None of the values below was calculated or measured; each is a machine-learned estimate of what the named method would yield. Some random noise has been added.

Here the binding energy (neutral pair relative to its separate neutral parts, positive if bound) for the Ga-on-Sn substitution directly beside the Bi-on-O substitution in SnO2 is given by ML-HSE06 as 2.9 eV.
Property: work of adhesion (energy per area to part the interface into relaxed surfaces, leaving the impurity where the energy is lower); system: GeO2(101) (rutile structure) coated with Pt(111), with a sheet density of 2.2e14 O atoms per cm² at the boundary (remark: this method failed a lab check: a work of adhesion's change between two substrates); ML-r2SCAN+rVV10 value: 1.0 J/m².
The ML-r2SCAN+rVV10 value of the relaxed adhesion energy (work per area to split the interface, minimized over which surface keeps the impurity) for ZrSiO4(101) (zircon structure) covered first with H at a coverage of 0.91 ML and then with Au(001) (remark: this method failed a lab check: a work of adhesion's change between two substrates) is 0.8 J/m2.
The short answer is that the ML-HSE06 pair dissociation energy (energy needed to split the neutral pair into isolated neutral defects) for substitutional Ba on the Sn site as a nearest neighbour of Pd at an interstitial site in rutile SnO2 is 4.25 eV.
The ML-HSE06 functional places the attachment energy (one extra neutral interstitial joining a neutral cluster, positive if bound) for a vacancy with four Ga on neighbouring lattice sites in silicon with a single Nb interstitial attached at about 1.70 eV.
This section concerns Br occupying one Se site immediately neighbouring a vacancy left by a missing Se atom in ZnSe (F-43m), whose pair binding energy (energy of the isolated neutral defects minus that of the neutral pair) in ML-HSE06 is 1.4 eV.
Applied to the Ga-on-Si substitution at the junction of Zn (hcp) and Si(110) (remark: an idealized interface), ML-r2SCAN gives the interfacial segregation energy as -1.4 eV.
ML-r2SCAN puts the best-site segregation energy (interface minus semiconductor interior) for substitutional Bi on the Si site at an interface site in the amorphous Si0.7Ge0.3O2/Si(001) stack (remark: an idealized interface; a learned potential made the glass) at -0.8 eV.
The ML-HSE06 binding energy (separated minus paired, all defects neutral) for the 1NN complex of Cl substituting for Ge with the Ti interstitial in Ge is 2.3 eV.
For the segregation energy per atom (most stable interface position minus a position inside the semiconductor) for the Pb/Si(110) heterointerface hosting one Se atom in place of a host Si atom (remark: an idealized interface), the ML-r2SCAN value is -2.7 eV.
